Ta$_{5}$B$_{6}$(111) deposited on Co$_{2}$AlSi$_{2}$(01$\bar{1}$1) by ML-r²SCAN+rVV10 (remark: this method failed a lab check) -> interfacial work of separation 3.6 J/m2
Ca3Au on InGaAs2(001) by ML-r²SCAN with HSE06 band edges (remark: this method failed a lab check) -> n-SBH -0.5 eV
interface of GaAs with In$_{0.6875}$Al$_{0.3125}$As$_{0.0625}$P$_{0.9375}$ on GaAs(001) by ML-HSE06 + spin-orbit coupling (remark: this method failed a lab check) -> valence-band offset (GaAs minus In$_{0.6875}$Al$_{0.3125}$As$_{0.0625}$P$_{0.9375}$) 0.5 eV
monolayer Bi2Se3 on Au(110) by ML-r²SCAN+rVV10 -> unrelaxed work of separation W$_{sep}$ 0.8 J/m2
BiAl0.25Y0.75O3/KTaO3 heterojunction, coherently strained to (001)-oriented SrZrO3 by an ML model of a dielectric-dependent hybrid + spin-orbit coupling (remark: this method failed a lab check) -> valence-band offset (BiAl$_{0.25}$Y$_{0.75}$O$_{3}$ minus KTaO$_{3}$) 0.6 eV
Cu(111) on Ti-ended Ti2AlN(0001) (211 MAX structure) by ML-r²SCAN+rVV10 (remark: this method failed a lab check) -> interfacial work of separation 4.4 J/m2
Nd$_{2}$NaKCs$_{4}$Cl$_{12}$ (Fd$\bar{3}$, No. 203) by ML-r²SCAN+rVV10 (remark: without LO-TO splitting) -> highest phonon wavenumber at q = 0 (without LO–TO splitting) 283 cm-1
1L ZrNCl/Zn(0001) by ML-r²SCAN+rVV10 -> unrelaxed work of separation W$_{sep}$ 0.3 J/m2
AlSiS$_{3}$ (P$\bar{1}$, No. 2) by ML-r²SCAN+rVV10 -> lattice contribution to the thermal conductivity at room temperature (directional average, single isotope per element, r2SCAN + BTE) 8 W/(m·K)
amorphous La$_{2}$O$_{3}$-doped CaO (2 mol% La$_{2}$O$_{3}$) by ML-r²SCAN+rVV10 (remark: a learned potential made the glass) -> density 3.0 g/cm³
V$_{2}$InK$_{3}$O$_{8}$ (P$\bar{3}$m1, No. 164) by ML-r2SCAN -> bulk modulus B$_{0}$ 57 GPa
ZnSrPF (P4/nmm, No. 129), substitutional Pr impurity at the Sr site (PrSr) by ML-HSE06 (remark: further charges may be stable; 4f levels left out) -> (1+/0) level relative to the valence band maximum 1.7 eV